Surrogate-model predictions

formula; symmetry; case; method; remark; result
monoclinic ZrHfO4; Pc; W on the Hf site adjacent to a Hf vacancy, an ordered alloy; ML-HSE06; shallow levels aren't counted; E_CBM - E(2-/3-) 1.69 eV
monoclinic HfO2; P21/c; Be in an interstitial position adjacent to Ni in an interstitial position; surrogate HSE06; shallow levels aren't counted; E_CBM - E(3+/2+) 3.1 eV
zinc-blende SiGe; F-43m; As on Ge's site next to interstitial O, an ordered alloy; estimated HSE06; shallow levels aren't counted; E_CBM - E(+/-) 0.01 eV
4H-SiC; -; Se on the Si site adjacent to Ti on the C site; estimated HSE06; shallow levels aren't counted; E_CBM - E(+/0) 0.9 eV
beta-Si3N4; -; Fe on the Si site adjacent to Cr in an interstitial position; ML-HSE06; shallow levels aren't counted; E_CBM - E(2+/+) 5.18 eV
h-BN; P63/mmc; F on N's site next to Si on B's site; ML-predicted HSE06; shallow levels aren't counted; E_CBM - E(+/0) 1.62 eV
w-AlN; -; Cd on the Al site adjacent to Lu on the Al site; surrogate HSE06; shallow levels aren't counted; E_CBM - E(+/0) 5.36 eV
monoclinic ZrO2; P21/c; Ta on the Zr site adjacent to Te on the O site; ML-HSE06; shallow levels aren't counted; E_CBM - E(7+/5+) 4.68 eV
hexagonal GaN; -; Li on the Ga site adjacent to Y on the Ga site; ML-estimated HSE06; shallow levels aren't counted; E_CBM - E(0/-) 2.5 eV
beta-Ga2O3; C2/m; Fe on Ga's site next to Mo on Ga's site; surrogate HSE06; shallow levels aren't counted; E_CBM - E(0/-) 0.34 eV
zinc-blende InP; F-43m; Ta on In's site next to interstitial Be; surrogate HSE06; shallow levels aren't counted; E_CBM - E(4+/3+) 1.2 eV
tungstenite (WS2); P63/mmc; Ba on the W site adjacent to Se on the S site; ML-predicted HSE06; shallow levels aren't counted; E_CBM - E(0/-) 0.95 eV
zincblende CdTe; F-43m; Si on the Te site adjacent to a Te vacancy; ML-HSE06; shallow levels aren't counted; E_CBM - E(2+/0) 1.19 eV